Estimates for ideal, clean interfaces

Compound  Method  Remark  Work of separation [J/m^2]
NbGe$_2$(10-10) deposited on GaSe(0001) [P6$_3$/mmc]  ML-r2SCAN+rVV10  this method failed a lab check: work of separation  0.7
RbLuSe$_2$(10-14) deposited on GaF$_3$(0001)  ML-r2SCAN+rVV10  -  0.7